Estimated by a model fitted to DFT

With ML-predicted HSE06, we obtain for Re on Mo's site next to Si on Mo's site in bulk 2H-MoS2 a binding energy for E_F pinned at the valence band's top of 0.05 eV.

Calculations on a single Li interstitial and an extra H atom between lattice sites side by side in Si-I with estimated HSE06 yield a binding energy evaluated at the conduction band's bottom of 1.09 eV.

Calculations on the F_O-Te_O pair in α-quartz SiO2 (space group P3221) with ML-estimated HSE06 yield a binding energy at E_F = the conduction band's bottom of 1.06 eV.

With ML-HSE06, we obtain for the Fe_Ga-P_Ga complex in alpha-GaN a binding energy associated with Fe_Ga(-1) + P_Ga(+2) → Fe_Ga–P_Ga(+1) of 1.17 eV.

With ML-predicted HSE06, we obtain for a complex of Mn replacing a Hf atom and Zr replacing a Hf atom in o-HfO2 (space group Pca21) a fixed-charge binding energy (q = -1) of 0.04 eV.

With ML-HSE06, we obtain for Bi at a C site next to a Ni_i interstitial in 4H-SiC (space group P63mc) a complex binding energy, Bi_C(+2) + Ni_i(+1) → Bi_C–Ni_i(+3) of -0.27 eV.

With estimated HSE06, we obtain for a tin atom occupying a gallium site paired with an extra, interstitial lithium atom in β-Ga2O3 a binding energy (positive if they attract) (between neutral defects) of -0.27 eV.

With ML-estimated HSE06, we obtain for Be substituting for C and Be substituting for C side by side in cubic diamond (C) a binding energy of the complex formed via Be_C(-2) + Be_C(-1) → Be_C–Be_C(-3) of -1.48 eV.

Calculations on Cl on the O sublattice and Co at an interstitial site side by side in monoclinic ZrO2 (space group P21/c) with ML-predicted HSE06 yield a binding energy of the complex formed via Cl_O(+1) + Co_i(+3) → Cl_O–Co_i(+4) of -0.31 eV.

With ML-estimated HSE06, we obtain for a Hf_Si substitution paired with I at a N site in β-Si3N4 a binding energy (positive if they attract) (Hf_Si(0) + I_N(+2) → Hf_Si–I_N(+2)) of 0.52 eV.

Calculations on a single N atom replacing B immediately neighbouring a single Mo atom replacing B in hexagonal BN with ML-estimated HSE06 yield a stabilization energy of the pair in Mo_B(+2) + N_B(+1) → Mo_B–N_B(+3) of -0.54 eV.

Calculations on the Ga_Hf-H_i complex in HfZrO4 (space group Pc) (an ordered alloy) with estimated HSE06 yield a binding energy when E_F lies at mid-gap of 0.61 eV.

Calculations on an As atom occupying an Al site paired with N substituting for O in α-Al2O3 with ML-predicted HSE06 yield a binding energy associated with As_Al(+2) + N_O(+1) → As_Al–N_O(+3) of -0.11 eV.

Calculations on the S_P-Mn_i pair in zinc-blende InP (space group F-43m) with surrogate HSE06 yield a binding energy (positive if they attract) (between neutral defects) of 0.07 eV.

With ML-predicted HSE06, we obtain for Zr at a Sn site beside a P_O substitution in alpha-SnO (space group P4/nmm) a reaction energy gain for P_O(-1) + Zr_Sn(0) → P_O–Zr_Sn(-1) of -0.02 eV.

With ML-predicted HSE06, we obtain for a nearest-neighbor pair of copper on the silicon site and boron in place of one silicon atom in hafnon, HfSiO4 a binding energy in the neutral charge state of 0.97 eV.

With ML-estimated HSE06, we obtain for W on the Zn sublattice as a nearest neighbour of Si substituting for S in sphalerite (ZnS) a fixed-charge binding energy (q = -1) of 1.88 eV.

With ML-HSE06, we obtain for substitutional Mn on the Al site with the Na_i defect as its nearest neighbour in w-AlN a defect-pair binding energy for Mn_Al(0) + Na_i(+1) → Mn_Al–Na_i(+1) of 0.29 eV.

With surrogate HSE06, we obtain for the 1NN complex of the Te_As substitutional defect with a single Fe interstitial in CuAu-I ordered InGaAs2 (space group P-4m2) (an ordered alloy) a binding energy (positive if they attract) (Te_As(+1) + Fe_i(+1) → Te_As–Fe_i(+2)) of -0.31 eV.

Calculations on the first-neighbour pair formed by I on the Te sublattice and Zn on the Cd sublattice in zinc-blende CdTe (space group F-43m) with estimated HSE06 yield a fixed-charge binding energy (q = +1) of 0.07 eV.

With surrogate HSE06, we obtain for W substituting for Si paired with a Ni atom at an interstitial site in Si2N2O (space group Cmc21) a binding energy (positive if they attract) (W_Si(-2) + Ni_i(0) → W_Si–Ni_i(-2)) of 1.2 eV.

With estimated HSE06, we obtain for a Ti_Al substitution paired with substitutional Ti on the Al sublattice in zinc-blende AlAs a fixed-charge binding energy for Ti_Al(0) + Ti_Al(0) → Ti_Al–Ti_Al(0) of 0.22 eV.

With ML-HSE06, we obtain for Br on O's site next to interstitial H in bixbyite In2O3 a charge-conserving binding energy for Br_O(+3) + H_i(+1) → Br_O–H_i(+4) of -0.85 eV.

With ML-estimated HSE06, we obtain for the In_Zn-F_i pair in wurtzite ZnO a binding energy evaluated at mid-gap of 0.72 eV.

With ML-predicted HSE06, we obtain for a single Na interstitial and the Ca-on-Ce substitution side by side in ceria (CeO2) (space group Fm-3m) a binding energy (positive if they attract) (Fermi level at mid-gap) of 0.68 eV.

Calculations on strontium substituting for aluminum next to zirconium on the lanthanum site in rhombohedral LaAlO3 with surrogate HSE06 yield an energy lowering upon pairing, Sr_Al(+1) + Zr_La(+1) → Sr_Al–Zr_La(+2) of 0.63 eV.

With ML-estimated HSE06, we obtain for the Mg_Zn substitutional defect and Si occupying one O site side by side in InGaZnO4 (space group P2/m) (an ordered alloy) an energy gain upon Mg_Zn(0) + Si_O(+6) → Mg_Zn–Si_O(+6) of 0.05 eV.

Calculations on a complex of substitutional P on the Ge sublattice and a Na_i interstitial in zinc-blende SiGe (space group F-43m) (an ordered alloy) with estimated HSE06 yield a binding energy of the pair in charge state 0 of 0.24 eV.